Ta0.47Si0.25Y0.2Sr0.08O2.05 glass by an ML model of a learned potential => mass per unit volume 5.61 g/cm^3